| Compound | Space group | Case | Method | Remark | Result |
|---|---|---|---|---|---|
| tetragonal MnZnBr4 | I41cd | temperature: 300 | ML-r2SCAN+rVV10 | - | mean lattice thermal conductivity with one isotope of each element at 300 K by the Boltzmann equation in r2SCAN 0.68 W/(m K) |
| Ga0.5In0.5As/Al0.875In0.125As grown on InAs0.1875P0.8125(001) | - | - | ML-HSE06 + spin-orbit coupling | this method failed a lab check | electron barrier from the first layer into the second 0.72 eV |
| Pd(001) on KCl(110) (rock salt structure) | - | - | ML-r2SCAN+rVV10 with HSE06 band edges | - | electron barrier 2.85 eV |
| hexagonal Ba2FeSc4GaO10 | P-6m2 | - | ML-r2SCAN+U | - | bulk modulus 147 GPa |